## a-SiO$_{2}$/a-HfO$_{2}$ interface with Tb–Ga oxide interlayer (cation ratio 75:25)
ML-r2SCAN meta-GGA results
remark: a learned potential made the glass; this method failed a lab check; the HfO2 is largely crystalline
V$_{t}$ shift: -0.321 V